The following values are all machine-learning estimates of the named functional's results, rather than calculations or measurements. Some random noise has been added.

System: a Li–S defect pair (Li_Ge–S_i) in α-germanium; functional: estimated HSE06; association energy (isolated defects minus complex) for neutral pair from neutral constituents: 2.21 eV.
Modelling a monovacancy with one Zn and two N substituted in its first shell in diamond-cubic Ge (Fd-3m) with estimated HSE06, one finds that the total binding energy (energy released on assembling the neutral cluster from isolated neutral defects) is 3.8 eV.
In the estimated HSE06 description of a vacancy with three Te and one Al on neighbouring lattice sites in diamond-cubic Ge (Fd-3m), the full dissociation energy (cost of separating the cluster into a vacancy and individual dopants, all neutral) is about 7.4 eV.
Checked the estimated HSE06 complex binding energy (energy released on pairing) for neutral pair from neutral constituents for Na substituting for Si complexed with Na at an interstitial site (Na<sub>Si</sub>–Na<sub>i</sub>) in zinc blende Si<sub>0.5</sub>Ge<sub>0.5</sub> (alloy with ordered site occupancy) and got 2.5 eV.
Question: For a cluster of one Zn and two N substituted next to a vacancy in diamond cubic Si (Fd-3m) (remark: all defects neutral), what is the total cluster binding energy in estimated HSE06? Answer: 6.13 eV.
Next is one C atom in an interstitial position attached to a vacancy decorated with two Ga on adjacent substitutional sites in Ge, where estimated HSE06 puts the trapping energy (energy released when the neutral cluster binds one more neutral interstitial) at 5.1 eV.
In the estimated HSE06 description of the defect in diamond cubic silicon (Fd-3m, #227) made by adding one Au atom in an interstitial position to a monovacancy with one N substituted in its first shell (remark: all defects neutral), the interstitial trapping energy is 4.98 eV.
Here the pair binding energy for neutral pair from neutral constituents (positive if bound) for the Li–Li complex (Li_i–Li_Si) in silicon (Si) is given by estimated HSE06 as 1.61 eV.
In estimated HSE06, the E_bind (neutral defects, positive if bound) associated with a defect pair of nickel at an interstitial site and zirconium at an interstitial site in diamond cubic Si (Fd-3m) is about 1.3 eV.
With exchange and correlation described by estimated HSE06, the incremental binding energy (separate cluster and interstitial minus the combined complex, all neutral) for a single W interstitial trapped by the vacancy-dopant cluster In3V in Si-I is 1.7 eV.
Estimated HSE06 interstitial-to-cluster binding energy for a single W interstitial trapped by the vacancy-centred PV cluster in Ge (remark: all defects neutral): about 3.4 eV.
The predicted interstitial-to-cluster binding energy for a single Pd interstitial trapped by the dopant-decorated vacancy Ga2V in Si-I (remark: all defects neutral), using estimated HSE06, is 3.0 eV.
